amorphous Sb33Te58S9 by ML-r2SCAN+rVV10 (remark: a learned potential made the glass) → formation energy -0.01 eV/atom
amorphous Si43Ba41La16 oxide by ML-r2SCAN meta-GGA (remark: a learned potential made the glass) → static dielectric constant 12.5
Ba0.68Ta0.32O1.48 glass by ML-r2SCAN+rVV10 (remark: a learned potential made the glass) → Young's modulus 46.0 GPa
Zr6AgSb2 in No. 189 by ML-r2SCAN meta-GGA → bulk modulus 114 GPa
N-terminated Ta2N (11−21)–AgMg (110) interface by ML-r2SCAN+rVV10 (remark: this method failed a lab check) → work of separation 1.72 J/m²
AuSr5Y6 in No. 12 by ML-r2SCAN meta-GGA → plasma frequency 1.50 eV
crystalline Co/a-HfSiO4, with 4.5 O/nm² at the interface by ML-r2SCAN meta-GGA (remark: a learned potential made the glass; this method failed a lab check) → effective work function 5.41 eV
S0.61Ga0.21As0.1Si0.08 glass by ML-r2SCAN+D3 (remark: a learned potential made the glass) → formation energy -0.51 eV/atom
amorphous P48Ta45Cu7 by ML-r2SCAN meta-GGA (remark: a learned potential made the glass; the modulus is about 15% above a fully relaxed glass's) → Young's modulus 164 GPa
CuZn(110) on TaB(101) (CrB structure) by ML-r2SCAN+rVV10 (remark: this method failed a lab check) → work of separation 3.35 J/m²
ScZn2Sn2 in No. 63 by ML-r2SCAN meta-GGA → estimated band gap 0.00 eV
C7H5ClN2O in No. 14 by ML-r2SCAN+rVV10 → electron effective mass 5.5 electron masses
Ag3AsS4 in I-42m by ML-r2SCAN meta-GGA (remark: without LO-TO splitting) → highest zone-center phonon 363 cm⁻¹
copper indium oxide (CuInO2) in No. 194 by ML-r2SCAN+U → electron effective mass 0.43 electron masses
Ta5Sn7Te8Pb2 in P-6m2, (0001) surface by ML-r2SCAN+rVV10 → work function 3.93 eV
Au2CrSn in I4/mmm by ML-GGA-PBEsol → phonon-limited resistivity at 300 K 30.7 μΩ cm